Throughout this document, values are a machine-learned model's estimates of what the named functional would produce, not calculations or measurements. Some random noise has been added.

When an interstitial Pt atom at the boundary between Ge(001) and a film of TiB2 (remark: an idealized interface) is treated with ML-predicted r2SCAN, the bulk-to-interface segregation energy is -2.9 eV.
The table lists the ML-predicted r2SCAN segregation energy (minimum dopant energy over interface sites minus its energy within the semiconductor) for the Zr_i defect at the interface of BaGe6 on Si(110) (remark: an idealized interface) as about -1.0 eV.
Within the ML-predicted r2SCAN approximation, the segregation energy for substitutional Se on the Si site at the Si(001) face beneath a layer of K (remark: an idealized interface) takes the value -2.37 eV.
According to ML-predicted r2SCAN, the solute segregation energy (energy with the dopant at its preferred interface site less that with it in the semiconductor) for one Fe atom in an interstitial position at the boundary between Ge(001) and a film of Hf3Rh5 (remark: an idealized interface) equals -2.8 eV.
ML-predicted r2SCAN predicts the bulk-to-interface segregation energy for the RhSi/Si(110) interface with H at an interstitial site (remark: an idealized interface) to be -1.03 eV.
For an extra Ti atom between lattice sites at the TiNi3/Si(111) interface (remark: an idealized interface), we find the ML-predicted r2SCAN interface segregation energy (lowest-energy interface site minus semiconductor bulk site) to be -2.48 eV.
